Learned estimates of DFT results:

Calculations on Ta3Hg8Pt [C2/c] with ML-r²SCAN yield a Drude plasma frequency of 3.22 eV.
Calculations on tetragonal AcCu2 [I4_1/amd] with ML-r²SCAN yield a Drude plasma frequency of 4.12 eV.
Calculations on trigonal Ga6Si3Ni2Ir6Pt2 [P-3m1] with ML-r²SCAN yield a Drude plasma frequency of 4.48 eV.
Calculations on Co5Pd3 [Pmmm] with ML-r²SCAN yield a Drude plasma frequency of 6.00 eV.
Calculations on orthorhombic Al12GaP3 [Pmmm] with ML-r²SCAN yield a Drude plasma frequency of 7.77 eV.
Calculations on tetragonal PuMn2 [I4_1/amd] with ML-r²SCAN yield a Drude plasma frequency of 2.09 eV.
Calculations on rhombohedral ZrYAsSe [R3m] with ML-r2SCAN+rVV10 yield a Drude plasma frequency of 2.55 eV.
Calculations on tetragonal KZn11 [I4_1/amd] with ML-r²SCAN yield a Drude plasma frequency of 3.83 eV.
With ML-r²SCAN, we obtain for tetragonal ScOs2Si2 [I4/mmm] a Drude plasma frequency of 4.81 eV.
Calculations on monoclinic Ba3PdAu [C2/m] with ML-r2SCAN+rVV10 yield a Drude plasma frequency of 2.16 eV.
With ML-r²SCAN, we obtain for Mg3Pd3Au2 [Pbam] a Drude plasma frequency of 5.23 eV.
With ML-r²SCAN, we obtain for cubic Sr4MgLa3O12 [Im-3m] a Drude plasma frequency of 1.21 eV.
With ML-r²SCAN, we obtain for Co2AlB2 [Pnma] a r2SCAN plasma frequency of 2.65 eV.
Calculations on Sn4TeS3 [Pm-3m] with ML-r2SCAN+rVV10 yield a Drude plasma frequency of 1.32 eV.
Calculations on Cr5Co2GeIr6Pt2 [P31m] with ML-r²SCAN yield a Drude plasma frequency of 3.04 eV.
Calculations on tetragonal IrPd5O2 [I4/mmm] with ML-r²SCAN yield a Drude plasma frequency of 3.29 eV.
With ML-r²SCAN, we obtain for hexagonal Y3Mg3IrCuW [P-6] a Drude plasma frequency of 2.82 eV.
With ML-r²SCAN, we obtain for tetragonal NiAu5 [P4/mmm] a Drude plasma frequency of 6.17 eV.
With ML-r²SCAN, we obtain for Sr3In8Co6Pt [Pm] a Drude plasma frequency of 2.01 eV.
Calculations on Sc6RuSe2 [P-62m] with ML-r²SCAN yield a Drude plasma frequency of 1.89 eV.
With ML-r²SCAN, we obtain for tetragonal Ca3HoNi3Ge4Pt [I-42m] a Drude plasma frequency of 3.41 eV.
Calculations on orthorhombic Ti2Nb2Co5Mo [Pmc2_1] with ML-r²SCAN yield a Drude plasma frequency of 2.29 eV.
Calculations on tetragonal Ru2SbGa [P4/mmm] with ML-r²SCAN yield a Drude plasma frequency of 5.22 eV.
With ML-r²SCAN, we obtain for tetragonal LaMg2InGe [I4mm] a Drude plasma frequency of 3.73 eV.